Learned estimates of DFT results for known or invented materials.

1. Zn4As2Se [P-4, No. 81]: ML-r2SCAN+rVV10 bulk modulus 69 GPa